| formula | functional | interface energy per unit area [J/m²] |
|---|---|---|
| interface between RhAs and BeTe(001) | ML-DFT (r2SCAN) | 0.89 |
| interface between NiAs2 and BeTe(110) | ML-DFT (r2SCAN) | 1.15 |